Machine-learning estimates, not calculations

| crystal | theory | remark | work of separation [J/m²] |
|---|---|---|---|
| LaCuO₃ (112̄0) [R3̄c] grown on PbTiO₃ (110) [Pm3̄m] | ML-r²SCAN+rVV10 | this method failed a lab check: work of separation | 2.85 |
| ErSb (100) [Fm3̄m] grown on VN (100) [Fm3̄m] | ML-r²SCAN+rVV10 | - | 1.22 |
| P6/mmm TaB2(0001) on P63/mmc Re(10-10) | ML-r²SCAN+rVV10 | - | 6.2 |
| Fd-3m LaNi2(111) on Pm-3m Sc3InN(110) | ML-r²SCAN+rVV10 | - | 2.62 |